Al2 La1 Zn1 [R-3m, no. 166] | ML-DFT (r2SCAN) | plasma energy ħω_p 3.70 eV
Au3 Ba2 Sn1 [Pmm2, no. 25] | ML-DFT (r2SCAN) | plasma energy ħω_p 3.47 eV
Ba1 Pd3 Ti2 [P6/mmm, no. 191] | ML-DFT (r2SCAN) | plasma energy ħω_p 3.03 eV
Al4 B12 Ti1 V1 [P6mm, no. 183] | ML-DFT (r2SCAN) | plasma energy ħω_p 3.96 eV